O1 Sc2 Ta1 [#166]
functional: ML-r2SCAN
stiffness matrix element C12: 91 GPa

O7 Sn1 Sr3 Zr1 [#107]
functional: ML-r2SCAN+U shifted to the HSE06 gap
double refraction at long wavelengths: 0.0187